According to ML-r2SCAN, Pd3Mn on amorphous SiO2 (remark: a learned potential made the glass) has an ideal work of separation with unrelaxed surfaces of 0.46 J/m^2.
At the ML-r2SCAN level, Sc₃Bi₂Te (No. 164) shows a G of 38.0 GPa.
According to ML-r²SCAN+rVV10 with HSE06 band edges, a film of YPtSb(100) on SrO₂(001) has a valence band offset of the film with respect to the substrate of 3.05 eV.
According to ML-HSE06 with spin-orbit coupling where it matters, averaged at 300 K, over all directions, Mg23ZnSb4P4N8 (Fm-3) has a ⟨m_h*⟩ (HSE06) of 0.58 m_0.
According to ML-HSE06, the Mn_Si defect in chalcopyrite BeSiP₂ (remark: further charges may be stable) has an acceptor ionization energy (0/1−) of 0.64 eV.
At the ML-HSE06 with spin–orbit coupling level, In0.5625Ga0.4375P0.25Sb0.75/Al0.9375In0.0625P on GaSb(001) (remark: this method failed a lab check) shows a valence band offset of the first layer with respect to the second layer of 0.89 eV.
According to ML-r2SCAN, Y₃MgO (No. 221) has a plasma frequency of 2.96 eV.
At the ML-HSE06 with spin–orbit coupling level, AlAs0.625P0.375/Al0.3125Ga0.6875As0.5P0.5 on GaP(001) (remark: this method failed a lab check) shows a conduction band offset of the second layer with respect to the first layer of 0.38 eV.
At the ML-r²SCAN+rVV10 with HSE06 band edges level, the Zn_Ag defect in AgZn₂AlSe₄ (No. 121) (remark: further charges may be stable) shows a (1+/0) donor level above the valence band of 2.27 eV.
At the ML-r²SCAN+rVV10 level, the (001) surface of KCsTe (Pnma) shows an IP of 3.19 eV.
According to ML-HSE06, the Mg_C defect in PbSiC₂ (No. 33) (remark: further charges may be stable) has an acceptor ionization energy (0/1−) of 1.28 eV.
According to ML-r2SCAN, the LuPd₂Si₂ (3 0 1) surface (No. 139) has a r²SCAN adsorption energy of H of -0.40 eV.
According to ML-r2SCAN, O and S on each other's sites in LaOS (Cmce) (charge: 0) has a formation energy of a close antisite pair of 3.27 eV.
According to ML-r²SCAN+rVV10, two-layer MgCu₃Cl₂(OLi)₆ (remark: this method failed a lab check) has a work of separation of 0.388 J/m^2.
According to ML-r2SCAN, Al₀.₇₂Ta₀.₂₈O₁.₇₈ glass (remark: a learned potential made the glass) has a dielectric constant κ (static) of 11.1.
At the ML-r2SCAN level, Al₀.₇Mg₀.₂₅Si₀.₀₅O₁.₄ glass (remark: a learned potential made the glass) shows a formation energy E_f of -3.05 eV atom⁻¹.